These calculated values have been blurred a little, so none is exact

MgO (Fm-3m), N at an O site beside N at an O site by approximate HSE06 -> ε(+2/-1) − E_V 2.15 eV